ML-r2SCAN gives the (210) face of Tl$_{2}$InCl$_{5}$·H$_{2}$O (Pnma, No. 62) (from the bulk band edges) an ionization energy of 7.00 eV.

ML-r2SCAN predicts that BiPtSbO6(10-11) (P312) (from the bulk band edges) has an ionization energy of 6.36 eV.